Crystal	Symmetry	Functional	Remark	Result
monoclinic Sn6Cu5Ni	P2/m, No. 10	ML-r2SCAN meta-GGA	-	absorptance averaged over the solar spectrum in the opaque limit 24.2 %
Sr2Ti4SnSb3	P-4m2	ML-r2SCAN meta-GGA	-	estimated energy gap including spin-orbit interaction 0.00 eV
orthorhombic CuCo5Sc6	Immm, No. 71	ML-r2SCAN meta-GGA	-	maximum local moment m_max 1.25 Bohr magnetons
Sr4Fe2Cu6Si	P-6m2	ML-r2SCAN meta-GGA	-	Im ε_inter at ħω = 2 eV 13.3
tetragonal GaInMgS4	I-4, No. 82	ML-r2SCAN+rVV10	-	highest lattice vibrational frequency 404 1/cm
a-In-P-O (cation ratio In:P = 82:18)	-	ML-r2SCAN with HSE06's shift	a learned potential made the glass; this method failed a lab check	refractive index (633 nm) 1.991
tetragonal AlGaAu2Y(112) surface	P4/nmm, No. 129	ML-r2SCAN meta-GGA	-	mean in-plane tensile surface stress 1.35 N/m
Sr2Ni5Sb4Pd5	R3m	ML-r2SCAN meta-GGA	-	TD 247 K
amorphous indium silicon tungsten oxide (In0.67Si0.17W0.16O1.825)	-	ML-r2SCAN+rVV10	a learned potential made the glass	bond length (mean) 2.036 Å
Sr4Ni3Zn	Pmm2	ML-r2SCAN meta-GGA	-	real permittivity ε′ at 633 nm -2.6
trigonal Cu2Zn6Al6TeO15	P-3m1, No. 164	ML-r2SCAN+rVV10 shifted to the HSE06 gap	-	refractive index n (λ → ∞) 1.98
hexagonal C10H9F3N2	P6_3/m, No. 176	ML-r2SCAN+rVV10	-	hole DOS mass mdh 13.3 mₑ
Ti8Fe5W3C24	P-1	ML-r2SCAN+U	-	DOS at EF 0.170 per eV per atom
tetragonal Co4Ga5Nb6Ti4Mg9	P-4m2, No. 115	ML-r2SCAN meta-GGA	-	C33 162 GPa
TlBN3F5	P21/c	ML-r2SCAN shifted to the HSE06 gap	-	birefringence in the long-wavelength limit 0.056
trigonal PTe	P-3m1, No. 164	ML-r2SCAN+rVV10	-	daylight transmission at 10 nm thickness 8.51 %